# Machine-learning estimates for real and hypothetical materials (not calculations)

According to ML-r2SCAN+rVV10, amorphous Si74Ba17B6P3 oxide (remark: a learned potential made the glass) has a formation energy of -3.00 eV/atom.